Machine-learning estimates, not calculations

{"formula": "tetragonal Sn(100)/cubic TiPtGe(110)", "xc": "ML-r2SCAN+rVV10", "remark": "this method failed a lab check: work of separation", "work of separation W_sep [J m⁻²]": 2.03}
{"formula": "B2 TiRe(111)/tetragonal Bi2O2Se(101)", "xc": "ML-r2SCAN+rVV10", "remark": "this method failed a lab check: work of separation", "work of separation W_sep [J m⁻²]": 3.06}
{"formula": "hexagonal Ti2InN(10-10)/fcc Au(110)", "xc": "ML-r2SCAN+rVV10", "work of separation W_sep [J m⁻²]": 2.08}
{"formula": "hexagonal Ru(10-11)/hexagonal NbAu2(11-20)", "xc": "ML-r2SCAN+rVV10", "work of separation W_sep [J m⁻²]": 4.71}
{"formula": "Pm-3m CsPbF3(110) on F-43m BeS(110)", "xc": "ML-r2SCAN+rVV10", "work of separation W_sep [J m⁻²]": 0.9}
{"formula": "CsCl-type SmRh(110)/monoclinic YTaO4(001)", "xc": "ML-r2SCAN+rVV10", "remark": "this method failed a lab check: work of separation", "work of separation W_sep [J m⁻²]": 1.64}
{"formula": "tetragonal ZrH2(101)/tetragonal TiAl(101)", "xc": "ML-r2SCAN+rVV10", "work of separation W_sep [J m⁻²]": 2.74}
{"formula": "fcc Ni(100)/monoclinic ScTaO4(010)", "xc": "ML-r2SCAN+rVV10", "remark": "this method failed a lab check: work of separation", "work of separation W_sep [J m⁻²]": 1.53}
{"formula": "cubic Mg2Ge(110)/tetragonal Ga2Te5(101)", "xc": "ML-r2SCAN+rVV10", "work of separation W_sep [J m⁻²]": 0.84}
{"formula": "tetragonal MoO2(100)/orthorhombic Nb2B3(010)", "xc": "ML-r2SCAN+rVV10", "work of separation W_sep [J m⁻²]": 3.01}
{"formula": "hexagonal Ti(10-11)/orthorhombic TcP3(100)", "xc": "ML-r2SCAN+rVV10", "remark": "this method failed a lab check: work of separation", "work of separation W_sep [J m⁻²]": 4.78}
{"formula": "tetragonal CoGa3(111)/hexagonal AuSn(0001)", "xc": "ML-r2SCAN+rVV10", "work of separation W_sep [J m⁻²]": 2.24}
{"formula": "hexagonal NbN(10-10)/rock-salt ThP(100)", "xc": "ML-r2SCAN+rVV10", "work of separation W_sep [J m⁻²]": 1.86}
{"formula": "I-4 Ni3P(100) on I4/mcm Hf2Ge(101)", "xc": "ML-r2SCAN+rVV10", "work of separation W_sep [J m⁻²]": 3.79}
{"formula": "orthorhombic Cu3Sn(001)/rhombohedral SrCN2(11-20)", "xc": "ML-r2SCAN+rVV10", "remark": "this method failed a lab check: work of separation", "work of separation W_sep [J m⁻²]": 0.69}
{"formula": "trigonal CaCd2P2(0001)/cubic PbS(111)", "xc": "ML-r2SCAN+rVV10", "work of separation W_sep [J m⁻²]": 0.63}
{"formula": "CsCl-type HoHg(100)/orthorhombic InS(100)", "xc": "ML-r2SCAN+rVV10", "remark": "this method failed a lab check: work of separation", "work of separation W_sep [J m⁻²]": 2.61}
{"formula": "cubic ZrN(100)/TaN(11-20) (P-6m2)", "xc": "ML-r2SCAN+rVV10", "work of separation W_sep [J m⁻²]": 2.5}
{"formula": "orthorhombic YSi(111)/hexagonal Ho(10-10)", "xc": "ML-r2SCAN+rVV10", "work of separation W_sep [J m⁻²]": 2.26}
{"formula": "I4/mcm V5Si3(101) on P-4m2 InGaAs2(100) [zincblende (110)]", "xc": "ML-r2SCAN+rVV10", "remark": "this method failed a lab check: work of separation", "work of separation W_sep [J m⁻²]": 2.33}
{"formula": "tetragonal Cr5B3(112)/trigonal IrGe4(10-10)", "xc": "ML-r2SCAN+rVV10", "work of separation W_sep [J m⁻²]": 4.08}
{"formula": "cubic ScAl3(111)/orthorhombic SrSn(001)", "xc": "ML-r2SCAN+rVV10", "work of separation W_sep [J m⁻²]": 1.3}
{"formula": "orthorhombic Y4C5(010)/hexagonal CuS(0001)", "xc": "ML-r2SCAN+rVV10", "work of separation W_sep [J m⁻²]": 3.95}
{"formula": "cubic AgBr(100)/orthorhombic BaB2Se6(001)", "xc": "ML-r2SCAN+rVV10", "work of separation W_sep [J m⁻²]": 0.34}